Predictions of a model fitted to DFT (not calculations):

According to ML-r²SCAN, Hf(AsO₄)H [C2/m] (remark: without LO-TO splitting) has a top zone-centre optical mode of 3622 1/cm.
At the ML-r2SCAN+rVV10 level, KGdAc₂O₄I₂ [P4/mmm] (remark: without LO-TO splitting) shows a top zone-centre optical mode of 553 1/cm.
According to ML-r²SCAN, silver iridium oxide (AgIrO₄) [Pbcn] (remark: without LO-TO splitting) has a top zone-centre optical mode of 724 1/cm.
According to ML-r²SCAN, lanthanum tungsten oxide (La₆WO₁₂) [R-3] (remark: without LO-TO splitting) has a top zone-centre optical mode of 744 1/cm.
At the ML-r2SCAN+rVV10 level, thallium mercury bromide (Tl₄HgBr₆) [P4/mnc] (remark: without LO-TO splitting) shows a top zone-centre optical mode of 187 1/cm.
According to ML-r²SCAN, Sn₂P₂O₇ [P-1] (remark: without LO-TO splitting) has a top zone-centre optical mode of 1194 1/cm.
According to ML-r²SCAN, ScSiF₇ [P2₁] (remark: without LO-TO splitting) has a top zone-centre optical mode of 801 1/cm.
According to ML-r2SCAN+rVV10, nickel gold fluoride (NiAuF₅) [C2/c] (remark: without LO-TO splitting) has a top zone-centre optical mode of 617 1/cm.
At the ML-r2SCAN+rVV10 level, SrCaBeSbP [Cmc2₁] (remark: without LO-TO splitting) shows a top zone-centre optical mode of 498 1/cm.
According to ML-r2SCAN+rVV10, Cd2Si3Se8 [P-4] (remark: without LO-TO splitting) has a top zone-centre optical mode of 479 1/cm.
According to ML-r²SCAN, strontium gallium oxide (SrGa₂O₄) [P2₁/c] (remark: without LO-TO splitting) has a top zone-centre optical mode of 785 1/cm.
At the ML-r2SCAN+U level, CuMn₂(PO₄)₃ [P-1] (remark: without LO-TO splitting) shows a top zone-centre optical mode of 1204 1/cm.
According to ML-r2SCAN+rVV10, Ba₅Sb₂₂Pt₇S₄₅ [P4/ncc] (remark: without LO-TO splitting) has a top zone-centre optical mode of 385 1/cm.
At the ML-r²SCAN level, calcium indium vanadium oxide (Ca₂InVO₆) [P2₁/c] (remark: without LO-TO splitting) shows a top zone-centre optical mode of 764 1/cm.
According to ML-r²SCAN, ThHf2O6 [C2/m] (remark: without LO-TO splitting) has a top zone-centre optical mode of 723 1/cm.
At the ML-r2SCAN+U level, Ba₄Sr₃CaCo₄F₂₈ [Cm] (remark: without LO-TO splitting) shows a top zone-centre optical mode of 573 1/cm.